Machine-learning estimates, not calculations

According to estimated r2SCAN+rVV10, HgIn(11$\bar{2}$0) on a Pa(101) substrate has a work of separation of 2.3 J/m².